Properties predicted by machine learning for possibly hypothetical materials (not simulated directly)

We ran ML-r2SCAN+rVV10 on melt-quenched amorphous Sn-Hf-O (cation ratio Sn:Hf = 72:28) (remark: a learned potential made the glass) and found that its formation energy is -2.28 eV atom⁻¹.
We ran ML-r²SCAN on a-Ta-B-Nb (31 at.% B and 20 at.% Nb, balance Ta) (remark: a learned potential made the glass) and found that its formation energy is -0.18 eV atom⁻¹.
When melt-quenched amorphous zinc gallium silicon oxide (Ga/(Zn+Ga+Si) = 0.21, Si/(Zn+Ga+Si) = 0.09) is calculated with ML-r2SCAN+rVV10 (remark: a learned potential made the glass), the formation energy is -1.83 eV atom⁻¹.
We ran ML-r2SCAN+rVV10 on amorphous Ti36Ta33Zr21Y10 oxide (remark: a learned potential made the glass) and found that its formation energy is -3.34 eV atom⁻¹.
We ran ML-r2SCAN+rVV10 on melt-quenched amorphous hafnium magnesium niobium zirconium oxide (Mg/(Hf+Mg+Nb+Zr) = 0.28, Nb/(Hf+Mg+Nb+Zr) = 0.26, Zr/(Hf+Mg+Nb+Zr) = 0.13) (remark: a learned potential made the glass) and found that its formation energy is -3.30 eV atom⁻¹.
When amorphous Ge26Sb4Ca70 is calculated with ML-r2SCAN+rVV10 (remark: a learned potential made the glass), the formation energy is -0.37 eV atom⁻¹.
When melt-quenched amorphous La-Te-In (40 at.% Te and 14 at.% In, balance La) is calculated with ML-r2SCAN+rVV10 (remark: a learned potential made the glass), the formation energy is -1.17 eV atom⁻¹.
We ran ML-r2SCAN+rVV10 on amorphous Hf42Al27Ti18Sr13 oxide (remark: a learned potential made the glass) and found that its formation energy is -3.50 eV atom⁻¹.
When melt-quenched amorphous SiZrON (28.8 at.% Si, 9.6 at.% Zr, 30.8 at.% O and 30.8 at.% N) is calculated with ML-r2SCAN+rVV10 (remark: a learned potential made the glass), the formation energy is -2.09 eV atom⁻¹.
When melt-quenched amorphous In-Se (36 at.% Se, balance In) is calculated with ML-r2SCAN+rVV10 (remark: a learned potential made the glass), the formation energy is -0.31 eV atom⁻¹.
We ran ML-r2SCAN+rVV10 on melt-quenched amorphous Si-Te-Ge-Ag (29 at.% Te, 15 at.% Ge and 9 at.% Ag, balance Si) (remark: a learned potential made the glass) and found that its formation energy is 0.16 eV atom⁻¹.
We ran ML-r2SCAN+rVV10 on melt-quenched amorphous Ge-Se-Ga (28 at.% Se and 13 at.% Ga, balance Ge) (remark: a learned potential made the glass) and found that its formation energy is -0.07 eV atom⁻¹.
When melt-quenched amorphous Ga-Se-S-As (21 at.% Se, 17 at.% S and 16 at.% As, balance Ga) is calculated with ML-r2SCAN+rVV10 (remark: a learned potential made the glass), the formation energy is -0.46 eV atom⁻¹.
When amorphous Ir71Ti29 oxide is calculated with ML-r2SCAN+rVV10 (remark: a learned potential made the glass), the formation energy is -1.93 eV atom⁻¹.
When melt-quenched amorphous Sb-Te-Ge-Se (24 at.% Te, 21 at.% Ge and 12 at.% Se, balance Sb) is calculated with ML-r2SCAN+rVV10 (remark: a learned potential made the glass), the formation energy is 0.05 eV atom⁻¹.
When melt-quenched amorphous La-S-Se (39 at.% S and 19 at.% Se, balance La) is calculated with ML-r2SCAN+rVV10 (remark: a learned potential made the glass), the formation energy is -2.15 eV atom⁻¹.
When melt-quenched amorphous AlSiBON (33.2 at.% Al, 6.4 at.% Si, 3 at.% B, 38.5 at.% O and 19 at.% N) is calculated with ML-r2SCAN+rVV10 (remark: a learned potential made the glass), the formation energy is -2.46 eV atom⁻¹.
When melt-quenched amorphous boron hafnium oxide (Hf/(B+Hf) = 0.31) is calculated with ML-r2SCAN+rVV10 (remark: a learned potential made the glass), the formation energy is -2.95 eV atom⁻¹.
We ran ML-r2SCAN+rVV10 on melt-quenched amorphous aluminum germanium lanthanum oxide (Al₀.₇₇Ge₀.₁₆La₀.₀₇O₁.₅₈) (remark: a learned potential made the glass) and found that its formation energy is -3.00 eV atom⁻¹.
When melt-quenched amorphous lanthanum zinc boron oxide (Zn/(La+Zn+B) = 0.35, B/(La+Zn+B) = 0.15) is calculated with ML-r2SCAN+rVV10 (remark: a learned potential made the glass), the formation energy is -2.91 eV atom⁻¹.
We ran ML-r2SCAN+rVV10 on amorphous As59Se11W7S23 (remark: a learned potential made the glass) and found that its formation energy is -0.06 eV atom⁻¹.
We ran ML-r²SCAN on a-Fe-Co-B-Zr (22 at.% Co, 18 at.% B and 6 at.% Zr, balance Fe) (remark: a learned potential made the glass) and found that its formation energy is -0.01 eV atom⁻¹.
When melt-quenched amorphous zinc silicon tungsten magnesium oxide (Si/(Zn+Si+W+Mg) = 0.33, W/(Zn+Si+W+Mg) = 0.19, Mg/(Zn+Si+W+Mg) = 0.05) is calculated with ML-r2SCAN+rVV10 (remark: a learned potential made the glass), the formation energy is -2.33 eV atom⁻¹.
When amorphous Sb39As14Se47 is calculated with ML-r2SCAN+rVV10 (remark: a learned potential made the glass), the formation energy is -0.10 eV atom⁻¹.
When melt-quenched amorphous zinc tin aluminum oxide (Sn/(Zn+Sn+Al) = 0.34, Al/(Zn+Sn+Al) = 0.28) is calculated with ML-r2SCAN+rVV10 (remark: a learned potential made the glass), the formation energy is -2.11 eV atom⁻¹.
When amorphous Cu60B40 oxide is calculated with ML-r2SCAN+rVV10 (remark: a learned potential made the glass), the formation energy is -1.75 eV atom⁻¹.
When amorphous Sr54Si27Al9Ga10 oxide is calculated with ML-r2SCAN+rVV10 (remark: a learned potential made the glass), the formation energy is -3.13 eV atom⁻¹.
When melt-quenched amorphous As-Se-Sb (36 at.% Se and 27 at.% Sb, balance As) is calculated with ML-r2SCAN+rVV10 (remark: a learned potential made the glass), the formation energy is -0.03 eV atom⁻¹.
We ran ML-r2SCAN+rVV10 on amorphous N54Pd35P11 oxide (remark: a learned potential made the glass) and found that its formation energy is -1.16 eV atom⁻¹.
We ran ML-r2SCAN+rVV10 on melt-quenched amorphous zirconium yttrium lanthanum oxide (Y/(Zr+Y+La) = 0.33, La/(Zr+Y+La) = 0.16) (remark: a learned potential made the glass) and found that its formation energy is -3.76 eV atom⁻¹.
When amorphous Ti73Nb17Bi10 oxide is calculated with ML-r2SCAN+rVV10 (remark: a learned potential made the glass), the formation energy is -3.07 eV atom⁻¹.
We ran ML-r2SCAN+rVV10 on amorphous As31Te48S21 (remark: a learned potential made the glass) and found that its formation energy is 0.06 eV atom⁻¹.